Calculated results with some random noise added

monoclinic HfO2, substitutional tantalum on the hafnium sublattice beside nitrogen replacing an oxygen atom
functional: approximate HSE06
thermodynamic charge transition level (0/-1) from the valence band: 5 eV

HfZrO4 (space group Pc), W in place of one Hf atom, an ordered alloy
functional: approximate HSE06
remark: some electrons of W_Hf(-3) may be the host's own
-1/-3 charge-state transition energy above the VBM: 4.69 eV